These calculated values have been blurred a little, so none is exact

Compound; Space group; System; Functional; Remark; Result
HfO2; Pca21; F_O-Y_Hf pair; approximate HSE06; -; complex binding energy for total charge +1 0.19 eV
α-GaN; -; complex of magnesium at a gallium site and silicon at a gallium site; approximate HSE06; -; neutral-state association energy 4.1 eV
4H-SiC; -; Cl on C's site next to interstitial F; approximate HSE06; -; defect-pair binding energy for Cl_C(+3) + F_i(-1) → Cl_C–F_i(+2) 1.77 eV
rhombohedral perovskite LaAlO3; -; V_O defect in the first coordination shell of Si at a site normally held by Al; approximate HSE06; -; fixed-charge binding energy (q = +1) -0.06 eV
wurtzite ZnO; -; complex of aluminum at a zinc site and nitrogen at an oxygen site; approximate HSE06; -; binding energy, neutral complex from neutral partners 1.55 eV
cubic In2O3; -; Zr replacing an In atom next to an O atom at an interstitial site; approximate HSE06; -; binding energy (positive if they attract) (Zr_In(+1) + O_i(-2) → Zr_In–O_i(-1)) 1.53 eV
monoclinic ZrO2; -; complex of Ge at a Zr site and Si in place of one Zr atom; approximate HSE06; -; reaction energy gain for Ge_Zr(0) + Si_Zr(0) → Ge_Zr–Si_Zr(0) 0.63 eV
rock-salt MgO; -; Na atom occupying a Mg site next to Na at a Mg site; approximate HSE06; -; stabilization energy of the pair in Na_Mg(0) + Na_Mg(0) → Na_Mg–Na_Mg(0) 0.74 eV
low quartz (SiO2); -; P on Si's site next to S on O's site; approximate HSE06; -; pair binding energy at total charge +2 -1.51 eV
HfZrO4; Pc; Y_Zr substitutional defect directly beside an extra H atom between lattice sites, an ordered alloy; approximate HSE06; -; binding energy (positive if they attract) (Y_Zr(-1) + H_i(-1) → Y_Zr–H_i(-2)) 0.05 eV
c-BN; -; Be on B's site next to a vacancy of N; approximate HSE06; v_N can rearrange into a lower defect; association energy for Be_B(-1) + v_N(+1) → Be_B–v_N(0) 1.2 eV
rutile GeO2; -; N on O's site next to Si on Ge's site; approximate HSE06; -; binding energy (positive if they attract) (N_O(-1) + Si_Ge(0) → N_O–Si_Ge(-1)) -0.38 eV
beta-Ga2O3; C2/m; nearest-neighbour configuration of one Al atom in place of a host Ga atom and the C-on-O substitution; approximate HSE06; -; reaction energy gain for Al_Ga(0) + C_O(-2) → Al_Ga–C_O(-2) -0.7 eV
alpha-Al2O3; R-3c; La at an Al site beside Hf at an Al site; approximate HSE06; -; pair binding energy (Hf_Al(+1) + La_Al(0) → Hf_Al–La_Al(+1)) 0.48 eV
silicon; -; Zn on Si's site next to interstitial Si; approximate HSE06; Zn_Si–Si_i(0) has rearranged away from the named sites; binding energy evaluated at the conduction band's bottom 2.34 eV
zinc-blende GaAs; -; nearest-neighbor pair of the Ga vacancy and Zn in place of one Ga atom; approximate HSE06; "Zn_Ga–v_Ga can rearrange into a lower defect; v_Ga can rearrange into a lower defect"; complex binding energy with E_F at the conduction band's bottom -0.67 eV
beta-Si3N4; -; Ge on Si's site next to Ti on Si's site; approximate HSE06; -; binding energy (positive if they attract) (between neutral defects) -0.1 eV
zinc-blende InP; -; S_P substitution next to tin in place of one indium atom; approximate HSE06; -; binding energy for E_F pinned at mid-gap -0.6 eV
zinc-blende GaP; -; interstitial H in the first coordination shell of one O atom in place of a host P atom; approximate HSE06; -; charge-neutral pair binding energy 2.26 eV
CuAu-I ordered InGaAs2; -; complex of substitutional C on the As sublattice and Si on the Ga site, an ordered alloy; approximate HSE06; C_As–Si_Ga(0) can rearrange into a lower defect; binding energy in the neutral charge state 1.34 eV